Surrogate-model predictions

ML-estimated r2SCAN+rVV10 gives cubic HfO2(111)/cubic C(100) a W_sep of 2.31 J m⁻².
ML-estimated r2SCAN+rVV10 gives tetragonal CuAl2(110)/tetragonal AgLaOS(001) (remark: this method failed a lab check: work of separation) a W_sep of 1.86 J m⁻².
ML-estimated r2SCAN+rVV10 gives orthorhombic Cu2GeTe3(010)/tetragonal MgGeP2(100) (remark: this method failed a lab check: work of separation) a W_sep of 0.78 J m⁻².
ML-estimated r2SCAN+rVV10 gives cubic Ge(110)/cubic NaCl(110) a W_sep of 0.55 J m⁻².
ML-estimated r2SCAN+rVV10 gives hexagonal MgB2(10-11)/hexagonal TaB2(0001) a W_sep of 4.14 J m⁻².
ML-estimated r2SCAN+rVV10 predicts that tetragonal Th2N2Te(103)/cubic TbNiSb(110) has a W_sep of 1.24 J m⁻².
ML-estimated r2SCAN+rVV10 gives R3m NiS(11-20) on Pnma Sb2S3(100) (remark: this method failed a lab check: work of separation) a W_sep of 0.39 J m⁻².
ML-estimated r2SCAN+rVV10 gives P-3m1 HfTe2(0001) on P42/mnm TiO2(100) (remark: this method failed a lab check: work of separation) a W_sep of 0.25 J m⁻².
ML-estimated r2SCAN+rVV10 predicts that orthorhombic AuSn4(010)/tetragonal TaRu(101) has a W_sep of 2.58 J m⁻².
ML-estimated r2SCAN+rVV10 gives tetragonal ZnF2(110)/cubic RbCl(110) a W_sep of 0.59 J m⁻².
ML-estimated r2SCAN+rVV10 predicts that orthorhombic Fe3Al2Si4(010)/orthorhombic K2S3(100) (remark: this method failed a lab check: work of separation) has a W_sep of 1.91 J m⁻².
ML-estimated r2SCAN+rVV10 predicts that Pd(111) bonded to Ca-terminated orthorhombic perovskite-structured CaTiO3(010) (remark: this method failed a lab check: a work of adhesion's change between two substrates) has a W_sep of 1.2 J m⁻².
ML-estimated r2SCAN+rVV10 predicts that P4/mmm MnPt(001) on Im-3m Na(100) has a W_sep of 1.74 J m⁻².
ML-estimated r2SCAN+rVV10 predicts that orthorhombic TiSi(110)/rhombohedral PdCoO2(01-15) has a W_sep of 3.71 J m⁻².
ML-estimated r2SCAN+rVV10 predicts that trigonal TiTe2(0001)/orthorhombic BaBr2(100) (remark: this method failed a lab check: work of separation) has a W_sep of 0.21 J m⁻².
ML-estimated r2SCAN+rVV10 gives orthorhombic Pt3Ge2(100)/cubic SnTe(111) (remark: this method failed a lab check: work of separation) a W_sep of 1.34 J m⁻².
ML-estimated r2SCAN+rVV10 predicts that tetragonal TiGa3(101)/cubic GaSb(110) (remark: this method failed a lab check: work of separation) has a W_sep of 1.5 J m⁻².
ML-estimated r2SCAN+rVV10 gives W(110) bonded to α-MoB-structured MoB(112) (remark: this method has passed no lab check, and failed one on pairs that react) a W_sep of 5.16 J m⁻².
ML-estimated r2SCAN+rVV10 predicts that Au(001) on C-ended W2C(110) (ζ-Fe2N structure) (remark: this method has passed no lab check, and failed one on pairs that react) has a W_sep of 2.55 J m⁻².
ML-estimated r2SCAN+rVV10 gives tetragonal Ba2ZnN2(110)/cubic InP(110) a W_sep of 0.9 J m⁻².
ML-estimated r2SCAN+rVV10 gives orthorhombic TaB(111)/orthorhombic PtSi(011) a W_sep of 3.41 J m⁻².
ML-estimated r2SCAN+rVV10 predicts that tetragonal ZrH2(101)/tetragonal Nb4O5(201) has a W_sep of 2.55 J m⁻².
ML-estimated r2SCAN+rVV10 predicts that tetragonal W2B(211)/orthorhombic Bi2GeO5(110) (remark: this method failed a lab check: work of separation) has a W_sep of 2.05 J m⁻².
ML-estimated r2SCAN+rVV10 gives I41/amd TaBO4(110) on F-43m GaN(110) a W_sep of 1.03 J m⁻².